compound  functional  remark  ΔE_f [eV per atom]
a-H-Y-N-C (34 at.% Y, 15 at.% N and 12 at.% C, balance H, mass density 1.856 g cm⁻³)  ML-r²SCAN+rVV10  a learned potential made the glass  -0.98
amorphous Fe58Nb24Zr18  ML-r2SCAN meta-GGA  a learned potential made the glass  0.12
amorphous Ni63Al37 oxynitride with 39% N  ML-r²SCAN+rVV10  a learned potential made the glass  -1.50
a-Si32.5Sr10.8O18.1N38.5  ML-r²SCAN+rVV10  a learned potential made the glass  -1.78